# Values estimated by a neural network for known or invented materials (not calculations)

* a-Zr0.8Ca0.2O1.8 deposited on 4H-SiC: ML-r²SCAN with hybrid band edges (remark: a learned potential made the glass; this method failed a lab check) conduction band offset (CBO, the insulator relative to the semiconductor) 0.3 eV
* Zn3IO6 in R3: ML-r²SCAN effective mass of holes 3.2 m_0
* monoclinic calcium barium telluride (Ca5BaTe5) in C2/m: ML-r²SCAN shear modulus μ 21 GPa
* a-Sr0.6La0.4O1.2 deposited on GaN: ML-r²SCAN with hybrid band edges (remark: a learned potential made the glass; this method failed a lab check) conduction band offset (CBO, the insulator relative to the semiconductor) 1.3 eV
* film of cubic Xe(111) on trigonal HfTe2(0001): ML-r²SCAN+rVV10 with HSE06 band edges VBM of the film relative to the substrate -3.0 eV
* orthorhombic ordered ZnAs0.5P0.5 in Pca21, O dopant on an As site (OAs): ML-r²SCAN with HSE06 band edges (remark: further charges may be stable) (0/+) charge transition level above the VBM 0.8 eV
* monoclinic rubidium barium hafnium nitride (RbBaHf6N9) in C2: ML-r²SCAN K0 133 GPa
* monoclinic magnesium beryllium phosphide (MgBe8P6) in P21/m, (30-1) surface: ML-r²SCAN+rVV10 valence band maximum below the vacuum level 4.7 eV
* monoclinic lanthanum copper sulfide (LaCuS2) in P21/c, Zr dopant on a La site (ZrLa): ML-r²SCAN with HSE06 band edges (remark: further charges may be stable) (0/+) charge transition level above the VBM 1.7 eV
* Ga0.875In0.125Sb–In0.5Al0.1875Ga0.3125As0.8125Sb0.1875 heterointerface, coherently strained to (001)-oriented InP: ML-HSE06 + spin-orbit coupling (remark: this method failed a lab check) VBM of the first layer relative to the second layer 0.8 eV
* orthorhombic ordered Ta0.5Nb0.5Zr in Amm2: ML-GGA-PBEsol K0 133 GPa
* GeSbTe glass (atomic ratio Ge:Sb:Te = 38:11:51): an ML model of a learned potential mass per unit volume 5.6 g/cm³